Estimated by a model fitted to DFT

* polar orthorhombic HfO2, Y on Hf's site next to interstitial Li: ML-predicted HSE06 binding energy of the -2 complex 0.12 eV